| Compound | Symmetry | Functional | Effective mass of electrons [mₑ] |
|---|---|---|---|
| BaSr5S6 | C2/m | ML-DFT (r2SCAN) | 0.42 |
| LiMgBr$_3$ | No. 11 | ML-r²SCAN+rVV10 | 0.36 |